Machine-learning estimates, not calculations

estimated HSE06 run on rhombohedral lithium tantalate, Asᵢ diffusion, q = -1 finished: migration barrier = 0.69 eV